Estimated by a model fitted to DFT

Yttrium replacing aluminum paired with zirconium replacing aluminum in α-aluminum(III) oxide [R-3c] was studied in estimated HSE06, where its binding energy Eb (energy released on pairing) for Fermi energy at the conduction band edge equals 0.97 eV.

Sc on In's site next to Si on In's site in bixbyite In2O3 [Ia-3] was studied in ML-estimated HSE06, where its binding energy Eb (energy released on pairing) for (Sc_In–Si_In)^+ formed from Sc_In^0 + Si_In^+ equals 0.16 eV.

Chlorine replacing oxygen paired with gallium replacing magnesium in rocksalt magnesium monoxide was studied in ML-predicted HSE06, where its binding energy Eb (energy released on pairing) for (Cl_O–Ga_Mg)^2+ formed from Cl_O^+ + Ga_Mg^+ equals -0.33 eV.

B on Sn's site next to Te on O's site in alpha-SnO [P4/nmm] was studied in estimated HSE06, where its binding energy Eb (energy released on pairing) for (B_Sn–Te_O)^- formed from B_Sn^- + Te_O^0 equals 0.75 eV.

Within ML-predicted HSE06, rhenium replacing gallium paired with antimony replacing gallium in zincblende gallium monophosphide [F-43m] is found to have a binding energy Eb (energy released on pairing) for Fermi energy at the conduction band edge of 0.28 eV.

Barium replacing gallium paired with tantalum replacing gallium in cubic gallium monoarsenide was studied in estimated HSE06, where its binding energy Eb (energy released on pairing) for (Ba_Ga–Ta_Ga)^0 formed from Ba_Ga^- + Ta_Ga^+ equals 0.41 eV.

Within ML-estimated HSE06, barium replacing aluminum paired with oxygen replacing nitrogen in wurtzite aluminium nitride is found to have a binding energy Eb (energy released on pairing) for Fermi energy at the valence band edge of 0.45 eV.

Within ML-HSE06, B on Si's site next to interstitial vanadium (V, which isn't a vacancy) in diamond cubic Si [Fd-3m] is found to have a binding energy Eb (energy released on pairing) for (B_Si–vanadium_i)^0 formed from B_Si^- + vanadium_i^+ of 0.56 eV.

Calcium replacing hafnium paired with strontium replacing hafnium in hafnium(IV) oxide [Pca2_1] was studied in surrogate HSE06, where its binding energy Eb (energy released on pairing) for (Ca_Hf–Sr_Hf)^4- formed from Ca_Hf^2- + Sr_Hf^2- equals -0.6 eV.

Within ML-HSE06, nitrogen replacing antimony paired with interstitial fluorine in gallium(III) antimonide-I is found to have a binding energy Eb (energy released on pairing) for (N_Sb–F_i)^- formed from N_Sb^0 + F_i^- of 0.38 eV.

Strontium replacing silicon paired with interstitial fluorine in 4H-carborundum [P6_3mc] was studied in ML-estimated HSE06, where its binding energy Eb (energy released on pairing) for (Sr_Si–F_i)^2+ formed from Sr_Si^+ + F_i^+ equals 1.4 eV.

Germanium replacing copper paired with manganese replacing copper in red copper oxide [Pn-3m] was studied in estimated HSE06, where its binding energy Eb (energy released on pairing) for (Ge_Cu–Mn_Cu)^0 formed from Ge_Cu^0 + Mn_Cu^0 equals 0.43 eV.

An arsenic substitutional paired with interstitial manganese in diamond-cubic germanium [Fd-3m] was studied in ML-estimated HSE06, where its binding energy Eb (energy released on pairing) for (As_Ge–Mn_i)^+ formed from As_Ge^+ + Mn_i^0 equals 0.14 eV.

Manganese replacing calcium paired with sodium replacing calcium in fluorite calcium difluoride was studied in ML-estimated HSE06, where its binding energy Eb (energy released on pairing) for (Mn_Ca–Na_Ca)^- formed from Mn_Ca^0 + Na_Ca^- equals 0.1 eV.

Aluminum replacing silicon paired with gallium replacing silicon in beta-trisilicon tetranitride was studied in ML-estimated HSE06, where its binding energy Eb (energy released on pairing) for (Al_Si–Ga_Si)^0 formed from Al_Si^0 + Ga_Si^0 equals 0.31 eV.

Ga on Zn's site next to interstitial Zn in wurtzite ZnO [P63mc] was studied in surrogate HSE06, where its binding energy Eb (energy released on pairing) for (Ga_Zn–Zn_i)^+ formed from Ga_Zn^+ + Zn_i^2+ + 2 e⁻ equals -0.55 eV.

Na on B's site next to interstitial Fe in BN [F-43m] was studied in ML-HSE06, where its binding energy Eb (energy released on pairing) for (Na_B–Fe_i)^+ formed from Na_B^0 + Fe_i^+ equals 3.21 eV.

Within ML-predicted HSE06, the oxygen vacancy paired with interstitial chromium in wurtzite beryllium monoxide is found to have a binding energy Eb (energy released on pairing) for neutral pair from neutral constituents of 2.52 eV.

Sulfur replacing oxygen paired with interstitial chlorine in m-zirconium(IV) oxide was studied in ML-predicted HSE06, where its binding energy Eb (energy released on pairing) for Fermi energy at mid-gap equals 0.5 eV.

Gallium replacing molybdenum paired with titanium replacing molybdenum in 2H-moly disulfide was studied in ML-predicted HSE06, where its binding energy Eb (energy released on pairing) for neutral pair from neutral constituents equals 0.27 eV.

Within estimated HSE06, boron replacing zirconium paired with scandium replacing hafnium in hafnium zirconate [Pc] (ordered alloy structure) is found to have a binding energy Eb (energy released on pairing) for (B_Zr–Sc_Hf)^+ formed from B_Zr^+ + Sc_Hf^0 of 1.1 eV.

Within estimated HSE06, silver replacing gallium paired with interstitial oxygen in β-gallium sesquioxide is found to have a binding energy Eb (energy released on pairing) for (Ag_Ga–O_i)^2+ formed from Ag_Ga^+ + O_i^+ of 0.69 eV.

Within ML-HSE06, fluorine replacing oxygen paired with interstitial copper in α-quartz silicon(IV) oxide is found to have a binding energy Eb (energy released on pairing) for (F_O–Cu_i)^0 formed from F_O^- + Cu_i^+ of 2.59 eV.

Yttrium replacing zinc paired with interstitial copper in sphalerite (zinc monosulfide) was studied in ML-HSE06, where its binding energy Eb (energy released on pairing) for Fermi energy at mid-gap equals -0.16 eV.